Estimated by a model fitted to DFT

With surrogate r2SCAN+rVV10, we obtain for P63/mmc La(0001) on R-3m Bi2Te3(0001) (remark: this method failed a lab check: work of separation) a work of separation (WoS) of 1.89 J/m^2.

Calculations on cubic FeNi3(100) grown on hexagonal Mg(0001) with surrogate r2SCAN+rVV10 yield a work of separation (WoS) of 3 J/m^2.

With surrogate r2SCAN+rVV10, we obtain for tetragonal Pd4S(100) grown on hexagonal Re(0001) a work of separation (WoS) of 4.15 J/m^2.

Calculations on orthorhombic IrSi(011) grown on orthorhombic SrRuO3(010) with surrogate r2SCAN+rVV10 yield a work of separation (WoS) of 2.44 J/m^2.

With surrogate r2SCAN+rVV10, we obtain for B2 ErMg(100) grown on rhombohedral Ti2O3(0001) a work of separation (WoS) of 2.81 J/m^2.

With surrogate r2SCAN+rVV10, we obtain for Fm-3m DyH2(111) on P6/mmm NbAu2(11-20) a work of separation (WoS) of 2.59 J/m^2.

With surrogate r2SCAN+rVV10, we obtain for CuZn(110) bonded to TaN-ended TaN(0001) (ε-TaN structure) (remark: this method has passed no lab check, and failed one on pairs that react) an interfacial cleavage energy of 2.05 J/m^2.

Calculations on I4/mcm Ir3Si(101) on I4/mmm ZrH2(112) with surrogate r2SCAN+rVV10 yield a work of separation (WoS) of 3.35 J/m^2.